# Surrogate-model predictions for known or invented materials (not first-principles results)

Formula & Space group & Method & B$_0$ [GPa] \\
\hline
CsNa$_2$Mg$_9$Zn$_3$P$_9$ & P$\bar{1}$ & ML-r²SCAN+rVV10 & 49 \\